Q: What does ML-r2SCAN+rVV10 give for V3Si(100) (Pm-3n) on Sb(0001) (R-3m) (remark: this method failed a lab check)?
A: The work of separation (WoS) is 2.16 J/m^2.

Q: What does ML-r2SCAN+rVV10 give for ZrTe(10-11) (P-6m2) on CoSi2(110) (Fm-3m), lattice match 4 (remark: this method failed a lab check)?
A: The work of separation (WoS) is 2.81 J/m^2.

Task: estimate the ML-r2SCAN+rVV10 result for P63/mmc Re(0001) on P21 Se2O5(10-1), fit 2 (remark: this method failed a lab check).
Answer: work of separation (WoS) 3.04 J/m^2

Task: estimate the ML-r2SCAN+rVV10 result for BaAu2P4(001) (Fddd) on Ca4P2O(001) (I4/mmm), lattice match 2 (remark: this method failed a lab check).
Answer: work of separation (WoS) 1.07 J/m^2

Task: estimate the ML-r2SCAN+rVV10 result for Fm-3m LiF(100) on P63/mmc BaAgSb(10-10) (remark: this method failed a lab check).
Answer: work of separation (WoS) 0.18 J/m^2

Q: What does ML-r2SCAN+rVV10 give for ZrAl3(001) (I4/mmm) on InGaAs2(100) (P-4m2) [zincblende (110)] (remark: this method failed a lab check)?
A: The work of separation (WoS) is 1.69 J/m^2.

Task: estimate the ML-r2SCAN+rVV10 result for Ca2Nb2O7(110) (Fd-3m) on PrHg(100) (Pm-3m) (remark: this method failed a lab check).
Answer: work of separation (WoS) 2.11 J/m^2

Task: estimate the ML-r2SCAN+rVV10 result for Ni3Si(110) (Pm-3m) on AlGaAs2(100) (P-4m2) [zincblende (110)] (remark: this method failed a lab check).
Answer: work of separation (WoS) 2.98 J/m^2

Task: estimate the ML-r2SCAN+rVV10 result for LiAlGe(100) (F-43m) on Sb2Te3(0001) (R-3m) (remark: this method failed a lab check).
Answer: work of separation (WoS) 0.67 J/m^2

Q: What does ML-r2SCAN+rVV10 give for P63mc MoN(10-10) on Cc Cu2GeSe3(010) (remark: this method failed a lab check)?
A: The work of separation (WoS) is 1.75 J/m^2.

Task: estimate the ML-r2SCAN+rVV10 result for P4/mmm FePd(100) on F-43m BAs(110) (remark: this method failed a lab check).
Answer: work of separation (WoS) 2.44 J/m^2

Q: What does ML-r2SCAN+rVV10 give for BaO2(110) (I4/mmm) on LaNbO4(110) (C2/c), lattice match 2 (remark: this method failed a lab check)?
A: The work of separation (WoS) is 1.00 J/m^2.

Q: What does ML-r2SCAN+rVV10 give for NiAl(110) (Pm-3m) on TiAl(101) (P4/mmm), lattice match 4 (remark: this method failed a lab check)?
A: The work of separation (WoS) is 3.51 J/m^2.

Q: What does ML-r2SCAN+rVV10 give for AlAs(110) (F-43m) on Hf3Al3C5(0001) (P63/mmc) (remark: this method failed a lab check)?
A: The work of separation (WoS) is 1.81 J/m^2.

Task: estimate the ML-r2SCAN+rVV10 result for ScAl3C3(0001) (P63/mmc) on InP(111)B (F-43m) (remark: this method failed a lab check).
Answer: work of separation (WoS) 2.37 J/m^2

Task: estimate the ML-r2SCAN+rVV10 result for CoSi(100) (P213) on Cu2O(111) (Pn-3m) (remark: this method failed a lab check).
Answer: work of separation (WoS) 2.32 J/m^2

Task: estimate the ML-r2SCAN+rVV10 result for Ca3GeO(110) (Imma) on YPtSb(110) (F-43m) (remark: this method failed a lab check).
Answer: work of separation (WoS) 1.69 J/m^2

Q: What does ML-r2SCAN+rVV10 give for MgMoN2(10-12) (P63/mmc) on ZrTe3(001) (P21/m) (remark: this method failed a lab check)?
A: The work of separation (WoS) is 0.86 J/m^2.

Q: What does ML-r2SCAN+rVV10 give for Immm Nb3B4(001) on R-3m ZnIn2Se4(0001) (remark: this method failed a lab check)?
A: The work of separation (WoS) is 1.90 J/m^2.

Task: estimate the ML-r2SCAN+rVV10 result for AlInN2(010) (Pmc21) [wurtzite (10-10)] on LaOF(101) (P4/nmm), lattice match 4 (remark: this method failed a lab check).
Answer: work of separation (WoS) 1.30 J/m^2

Task: estimate the ML-r2SCAN+rVV10 result for CuSe2(010) (Pnnm) on TiAl(101) (P4/mmm) (remark: this method failed a lab check).
Answer: work of separation (WoS) 3.10 J/m^2

Task: estimate the ML-r2SCAN+rVV10 result for Cu2GeTe3(101) (Imm2) on Mo(110) (Im-3m) (remark: this method failed a lab check).
Answer: work of separation (WoS) 2.62 J/m^2

Q: What does ML-r2SCAN+rVV10 give for YB2(10-10) (P6/mmm) on Ge(111) (Fd-3m) (remark: this method failed a lab check)?
A: The work of separation (WoS) is 2.90 J/m^2.

Q: What does ML-r2SCAN+rVV10 give for Nb4N5(100) (I4/m) on Cu2ZnGeSe4(001) (I-42m) (remark: this method failed a lab check)?
A: The work of separation (WoS) is 1.25 J/m^2.